Rough figures, taken from calculations and perturbed at random

Calculations on Ti_Al–Hᵢ in aluminum nitride (AlN) with approximate hybrid DFT (HSE06) yield a complex binding energy ((Ti_Al–Hᵢ)′ from Ti_Al× + Hᵢ′, > 0 is attractive) of 0.86 eV.
With approximate hybrid DFT (HSE06), we obtain for B_Ge–Hᵢ in germanium (Ge) (remark: at or just beyond a band edge in HSE06) a (0/-2) thermodynamic transition level above the valence band edge of 0.77 eV.
With approximate hybrid DFT (HSE06), we obtain for Si_In–Oᵢ in bixbyite indium oxide a complex binding energy ((Si_In–Oᵢ)••• from Si_In• + Oᵢ••, > 0 is attractive) of 0.01 eV.
Calculations on migration of the Si_Ni–V_Ni pair in nickel (Ni) with approximate DFT (r2SCAN) yield a 3D migration barrier of 0.77 eV.